crystal; symmetry; theory; result
tetragonal Mn4Mo13Ir2N20; P4_2/mnm; ML-r²SCAN, quasi-harmonic to first order; average linear CTE at 300 K (r2SCAN) 6.1 10⁻⁶/K
TbCo21Si12C6; R-3m; ML-r2SCAN meta-GGA; average linear thermal expansivity at T = 300 K 8.4 10⁻⁶/K
tetragonal CeHg2Bi; P4/mmm; ML-r²SCAN+rVV10, quasi-harmonic to first order; average linear CTE at 300 K (r2SCAN) 18.9 10⁻⁶/K
Nb6SiN3; P21/m; ML-r²SCAN, quasi-harmonic to first order; average linear CTE at 300 K (r2SCAN) 6.1 10⁻⁶/K
tetragonal Sr5Ni2Sb; I4/mcm; ML-r²SCAN, quasi-harmonic to first order; average linear CTE at 300 K (r2SCAN) 18.9 10⁻⁶/K
Hf3Ga4C6; P-43m; ML-r2SCAN meta-GGA; average linear thermal expansivity at T = 300 K 6.5 10⁻⁶/K
hexagonal Dy2In2CuPd; P-62m; ML-r²SCAN, quasi-harmonic to first order; average linear CTE at 300 K (r2SCAN) 13.7 10⁻⁶/K
orthorhombic Fe3Al2Si4; Cmcm; ML-r²SCAN, quasi-harmonic to first order; average linear CTE at 300 K (r2SCAN) 8.5 10⁻⁶/K
Tb4Ni3Al; R-3m; ML-r²SCAN, quasi-harmonic to first order; average linear CTE at 300 K (r2SCAN) 13.6 10⁻⁶/K
hexagonal RbB2C12; P6/m; ML-r²SCAN, quasi-harmonic to first order; average linear CTE at 300 K (r2SCAN) 8.3 10⁻⁶/K
AcH(CN2); P21/m; ML-r²SCAN, quasi-harmonic to first order; average linear CTE at 300 K (r2SCAN) 12.0 10⁻⁶/K
Y3Sc5; Pmm2; ML-r²SCAN, quasi-harmonic to first order; average linear CTE at 300 K (r2SCAN) 10.1 10⁻⁶/K
cubic Si3Ru; Pm-3n; ML-r²SCAN, quasi-harmonic to first order; average linear CTE at 300 K (r2SCAN) 7.2 10⁻⁶/K
tetragonal Hf5AgSb3; P4/mbm; ML-r2SCAN meta-GGA; average linear thermal expansivity at T = 300 K 9.8 10⁻⁶/K
orthorhombic IrCu5Ga2; Pbam; ML-r²SCAN, quasi-harmonic to first order; average linear CTE at 300 K (r2SCAN) 13.8 10⁻⁶/K
tetragonal Ta8Nb; I4/mmm; ML-r²SCAN+rVV10, quasi-harmonic to first order; average linear CTE at 300 K (r2SCAN) 6.3 10⁻⁶/K
hexagonal LaPtIn; P-62m; ML-r2SCAN meta-GGA; average linear thermal expansivity at T = 300 K 12.6 10⁻⁶/K
tetragonal Ta5Ge3; I4/mcm; ML-r2SCAN meta-GGA; average linear thermal expansivity at T = 300 K 7.4 10⁻⁶/K
hexagonal Zn4SiN4; P6_3mc; ML-r²SCAN, quasi-harmonic to first order; average linear CTE at 300 K (r2SCAN) 7.6 10⁻⁶/K
tetragonal SrBe2N2; P4/nmm; ML-r²SCAN, quasi-harmonic to first order; average linear CTE at 300 K (r2SCAN) 9.9 10⁻⁶/K
orthorhombic In3SiGeO9; Fdd2; ML-r2SCAN meta-GGA; average linear thermal expansivity at T = 300 K 5.4 10⁻⁶/K
ZrSn2O6; Pnnm; ML-r²SCAN, quasi-harmonic to first order; average linear CTE at 300 K (r2SCAN) 3.4 10⁻⁶/K
Sr4Hg4CNO2; P2/m; ML-r2SCAN meta-GGA; average linear thermal expansivity at T = 300 K 17.2 10⁻⁶/K
orthorhombic ScAsO4; Pnc2; ML-r²SCAN, quasi-harmonic to first order; average linear CTE at 300 K (r2SCAN) 5.7 10⁻⁶/K